Surrogate-model predictions

When Pn-3m Cu2O(111)/I41/amd CaCrO4(110) is calculated with surrogate r2SCAN+rVV10, the interfacial work of separation is 1.2 J m⁻².